# Learned estimates of DFT results for known or invented materials (not simulated directly)

formula, space group, theory, remark, result
LaRh3 on F-terminated diamond(001), -, ML-r²SCAN, -, interfacial energy -2.87 J/m^2
ordered In3.5Al4.5Ge, #156, ML-r²SCAN, -, predicted bandgap energy 0.00 eV
InLu3S6, #11, ML-r²SCAN, -, predicted bandgap energy 1.70 eV
"glassy Si–Mg–Al–Sr–O–N (15 at.% Si, 12.2 at.% Mg, 12.7 at.% Al, 5.4 at.% Sr, 30.6 at.% O and 24 at.% N)", -, ML-r²SCAN, a learned potential made the glass, total dielectric constant (electronic + ionic) 9.8
Rb2ZrSe3, P-1, ML-r²SCAN, -, electronic dielectric permittivity ε_el (r2SCAN meta-GGA) 4.36
"BaHfxTi1−xO3 (x = 0.25)/Ba0.5Ca0.5Zr0.25Hf0.75O3 heterojunction, coherently strained to (001)-oriented BaZr0.5Sn0.5O3", -, an ML model of a dielectric-dependent hybrid with spin–orbit coupling, this method failed a lab check, VBO (BaHf0.25Ti0.75O3 − Ba0.5Ca0.5Zr0.25Hf0.75O3) 0.64 eV
melt-quenched amorphous CoTaB (atomic ratio Co:Ta:B = 59:26:15), -, ML-r²SCAN, a learned potential made the glass, formation energy -0.05 eV atom⁻¹
BaPtSeO6(0001) slab, #149, ML-r2SCAN+D4, -, IP 2.85 eV